Estimates from a network trained on simulations (not calculations).

[ML-DFT-r2SCAN] YMgC4Zn2 (space group R-3m): Im ε_inter at ħω = 5 eV = 5.75
[ML-DFT-r2SCAN] trigonal Ti3Nb5Si2Ni5Ag (space group P3m1, trigonal): Im ε_inter at ħω = 5 eV = 9.9
[ML-DFT-r2SCAN] tetragonal Ba3As2S7 (space group I4/mmm, tetragonal): Im ε_inter at ħω = 5 eV = 5.14
[ML-DFT-r2SCAN] orthorhombic ZnIr3 (space group Imm2, orthorhombic): Im ε_inter at ħω = 5 eV = 8.30
[ML-r2SCAN+rVV10] cubic PdIn31Sb32 (space group P-43m, cubic): Im ε_inter at ħω = 5 eV = 8.31
[ML-DFT-r2SCAN] tetragonal SrAlZnGa2 (space group P4/mmm, tetragonal): Im ε_inter at ħω = 5 eV = 4.65
[ML-DFT-r2SCAN] La2Ti3Cu9P7 (space group P-6): Im ε_inter at ħω = 5 eV = 9.0
[ML-DFT-r2SCAN] tetragonal Ti2NiSb2 (space group P4/mbm, tetragonal): Im ε_inter at ħω = 5 eV = 10.4
[ML-DFT-r2SCAN] trigonal Th3CuAl3Ge2 (space group P3, trigonal): Im ε_inter at ħω = 5 eV = 9.1
[ML-DFT-r2SCAN] tetragonal TaRu6In (space group P4/mmm, tetragonal): Im ε_inter at ħω = 5 eV = 9.4
[ML-DFT-r2SCAN] rhombohedral SrV3Sn3 (space group R-3m, rhombohedral): Im ε_inter at ħω = 5 eV = 9.3
[ML-DFT-r2SCAN] hexagonal CaAuGe (space group P63mc, hexagonal): Im ε_inter at ħω = 5 eV = 6.52